Machine-learning estimates for possibly hypothetical materials

Q: What does ML-r²SCAN+rVV10 give for 2L-NbAs (remark: this method failed a lab check)?
A: The work of adhesion (W_ad) is 0.440 J/m2.

Q: What does ML-r²SCAN+rVV10 give for 2L-Ti₂PSe₂ (remark: this method failed a lab check)?
A: The work of adhesion (W_ad) is 0.374 J/m2.

Q: What does ML-r²SCAN+rVV10 give for bilayer SiAsI (remark: this method failed a lab check)?
A: The work of adhesion (W_ad) is 0.239 J/m2.

Q: What does ML-r²SCAN+rVV10 give for 2L-CuAlCl₄ (remark: this method failed a lab check)?
A: The work of adhesion (W_ad) is 0.192 J/m2.

Task: estimate the ML-r²SCAN+rVV10 result for 2L-CaHI (remark: this method failed a lab check).
Answer: work of adhesion (W_ad) 0.229 J/m2

Task: estimate the ML-r²SCAN+rVV10 result for 2L-CaMgTe₂Se₆ (remark: this method failed a lab check).
Answer: work of adhesion (W_ad) 0.301 J/m2

Q: What does ML-r²SCAN+rVV10 give for 2L-As₄Te₃Se₃ (remark: this method failed a lab check)?
A: The work of adhesion (W_ad) is 0.332 J/m2.

Q: What does ML-r²SCAN+rVV10 give for 2L-Ta₂Pd₃Te₅ (remark: this method failed a lab check)?
A: The work of adhesion (W_ad) is 0.355 J/m2.

Q: What does ML-r²SCAN+rVV10 give for 2L-ReBr₂ (remark: this method failed a lab check)?
A: The work of adhesion (W_ad) is 0.236 J/m2.

Task: estimate the ML-r²SCAN+rVV10 result for bilayer In2Te5 (group 15) (remark: this method failed a lab check).
Answer: work of adhesion (W_ad) 0.283 J/m2

Task: estimate the ML-r²SCAN+rVV10 result for bilayer VI2 (remark: this method failed a lab check).
Answer: work of adhesion (W_ad) 0.206 J/m2

Task: estimate the ML-r²SCAN+rVV10 result for 2L-PtTe (remark: this method failed a lab check).
Answer: work of adhesion (W_ad) 0.712 J/m2